Surrogate-model predictions

ML-predicted HSE06 predicts that migration of the W interstitial in InP (triply positive) has a migration barrier of 1.8 eV.

ML-HSE06 gives the N–Mn complex (N_i–Mn_i) in Si a binding energy (positive if they attract) (between neutral defects) of 2.47 eV.

ML-HSE06 predicts that the vacancy–Y complex (VO–YIn) in monoclinic ZnGaInO4 (P2/m) (alloy with ordered site occupancy) has a binding energy (positive if they attract) (Y_In(0) + v_O(0) → Y_In–v_O(0)) of -0.2 eV.

ML-predicted HSE06 gives S on O's site next to Si on Ti's site in rutile TiO2 (P42/mnm) a binding energy (positive if they attract) (between neutral defects) of 0.33 eV.

ML-HSE06 gives the Na–H complex (Na_i–H_i) in AlAs a binding energy (positive if they attract) (H_i(-1) + Na_i(+1) → H_i–Na_i(0)) of 0.74 eV.

surrogate HSE06 gives the Sc–Sc complex (ScY–ScY) in cubic Y2O3 a binding energy (positive if they attract) (between neutral defects) of 0.07 eV.

ML-HSE06 predicts that the Cu–Sb complex (Cu_i–Sb_Ge) in Ge has a binding energy (positive if they attract) (Sb_Ge(+1) + Cu_i(+1) + 2 e⁻ → Sb_Ge–Cu_i(0)) of -0.11 eV.

ML-predicted HSE06 gives the Na–Ga complex (NaAl–GaAl) in AlN (remark: shallow levels aren't counted) a transition level above valence band (+1/0) of 0.48 eV.

surrogate HSE06 gives the Co–C complex (Co_i–C_i) in GaAs (remark: shallow levels aren't counted) a transition level above valence band (0/-1) of 1.3 eV.

ML-HSE06 predicts that the Al–Al complex (AlSi–AlC) in 4H-SiC (P6_3mc) has a binding energy (positive if they attract) (Fermi level at the valence band's top) of 1.5 eV.

estimated HSE06 gives the Be–Zn complex (Be_i–Zn_C) in cubic C (Fd-3m) (remark: shallow levels aren't counted) a transition level above valence band (0/-1) of 2.45 eV.

ML-HSE06 gives the Y–Ag complex (YHf–AgZr) in monoclinic ordered Hf0.5Zr0.5O2 (Pc) (alloy with ordered site occupancy) a binding energy (positive if they attract) (between neutral defects) of 0.82 eV.

estimated HSE06 predicts that the vacancy–N complex (VSi–NO) in α-quartz SiO2 (P3_221) has a binding energy (positive if they attract) (N_O(0) + v_Si(0) → N_O–v_Si(0)) of 3.3 eV.

estimated HSE06 gives vanadium at the Si position adjacent to Ga at the Si position in zinc-blende Si0.5Ge0.5 (alloy with ordered site occupancy) a binding energy (positive if they attract) (Ga_Si(-1) + vanadium_Si(0) → Ga_Si–vanadium_Si(-1)) of 0.08 eV.

ML-predicted HSE06 predicts that the Li–Be complex (LiSc–BeSc) in cubic Sc2O3 (remark: shallow levels aren't counted) has a transition level above valence band (+1/0) of 0.92 eV.

estimated HSE06 predicts that the H–Ag complex (H_i–Ag_B) in c-BAs has a binding energy (positive if they attract) (Ag_B(0) + H_i(+1) → Ag_B–H_i(+1)) of 1.02 eV.